Machine-learning estimates, not calculations

Compound; Space group; Case; Functional; Remark; Result
monoclinic ZrO2; -; C on Zr's site next to a vacancy of Zr; ML-predicted HSE06; shallow levels aren't counted; depth of the +1/0 level below the CBM 4.36 eV
2H-MoS2; -; Cl substituting for S paired with an O atom occupying a S site; ML-estimated HSE06; shallow levels aren't counted; distance of the +1/0 level below the conduction band 0.56 eV
4H-SiC; -; Ti_Si substitutional defect paired with a single Li interstitial at nearest-neighbour distance; ML-predicted HSE06; shallow levels aren't counted; distance of the +1/0 level below the conduction band 0.78 eV
beta-Si3N4; P63/m; complex of the O-on-N substitution and a single Re atom replacing Si at nearest-neighbour separation; estimated HSE06; shallow levels aren't counted; energy of the +2/+1 transition below the conduction band bottom 4.1 eV
zinc-blende ZnTe; -; nearest-neighbor pair of a C interstitial and substitutional W on the Zn sublattice; ML-HSE06; shallow levels aren't counted; energy of the -1/-2 transition below the conduction band bottom 0.48 eV
hexagonal La2O3; -; Si on O's site next to interstitial Li; estimated HSE06; shallow levels aren't counted; CBM-referenced depth of ε(+3/+1) 2.58 eV
HfZrO4; Pc; Re substituting for Zr beside Na replacing a Hf atom, an ordered alloy; ML-estimated HSE06; shallow levels aren't counted; distance of the -4/-5 level below the conduction band 0.25 eV
alpha-Al2O3; R-3c; F on O's site next to Se on O's site; surrogate HSE06; shallow levels aren't counted; energy of the +2/+1 transition below the conduction band bottom 6.63 eV
o-HfO2; Pca21; Nb on Hf's site next to a vacancy of O; ML-estimated HSE06; shallow levels aren't counted; distance of the -2/-3 level below the conduction band 0.76 eV
α-quartz SiO2; -; complex of the Te-on-O substitution and a single Sn atom replacing Si at nearest-neighbour separation; ML-predicted HSE06; shallow levels aren't counted; CBM-referenced depth of ε(+3/+2) 7.24 eV
cubic diamond (C); -; complex of a Ga_C substitution and interstitial manganese; estimated HSE06; shallow levels aren't counted; +1/0 transition level relative to the CBM (downward) 2.24 eV
hexagonal BN; -; Ca substituting for B next to interstitial Cl; estimated HSE06; shallow levels aren't counted; ε(+1/0) measured down from the conduction band edge 4.38 eV